# Properties predicted by machine learning for possibly hypothetical materials (not first-principles results)

| formula | space group | system | theory | remark | result |
|---|---|---|---|---|---|
| Fe | Im-3m | dilute Si solute | ML-DFT (r2SCAN) | - | E$_{sol}$ relative to the pure solute element -1.07 eV |
| NaNbO$_{3}$/LaScO$_{3}$ (substrate: Ca$_{0.5}$Pb$_{0.5}$Zr$_{0.5}$Ge$_{0.5}$O$_{3}$(001)) | - | - | an ML model of a dielectric-dependent hybrid with spin–orbit coupling | this method failed a lab check | valence band discontinuity ΔE$_{v}$ (positive if higher in NaNbO$_{3}$) 0.02 eV |
| Mo$_{3}$Nb/a-ZrO$_{2}$ interface, interfacial oxygen 7 nm⁻² | - | - | ML-DFT (r2SCAN) | a learned potential made the glass; this method failed a lab check | metal gate effective work function 4.28 eV |
| amorphous Zr38Mo26Ti21Nb15 oxide | - | - | ML-r²SCAN+rVV10 | a learned potential made the glass | energy of formation from the elements -3.06 eV/atom |